Estimates, from a fitted model

For each compound: ML-estimated thermal conductivity [W/(m K)]; ML-estimated coefficient of linear thermal expansion [×10⁻⁶ K⁻¹]; ML-estimated Debye temperature [K]; ML-estimated atomic volume [Å³]
Ag₇S₂I₃: 0.21 22.9 125 24.6
CuCo₀.₂₆Cr₁.₇₄Te₄: 2.9 11.0 198 24.1
CrN₂: 56 6.1 1003 7.92
HfNbSb: 13 8.9 265 20.3
Sr₃P₂F₁₆: 1.5 21.6 322 13.08
Yb5Tb3Se12: 1.0 12.6 214 25.5
SnGeO4: 37 4.7 614 10.64
CdSnSe3: 1.0 11.5 178 26.1
Cs₀.₅₂Ag₀.₄₈InSe₂: 0.52 16.1 152 31.6
KAlGe₂O₆: 3.7 8.4 496 12.98
Rb₂NaEr₀.₈Y₀.₂F₆: 1.4 27.9 289 17.14
Y₂CuIrO₆: 4.0 7.8 385 11.83
CeCr0.06Fe3.94Sb12: 1.9 12.8 297 22.3
Tb₂P₄W₃: 14 8.3 378 17.08
AuMgSb: 5.8 17.5 206 21.5
HfO₅: 3.1 13.7 308 13.41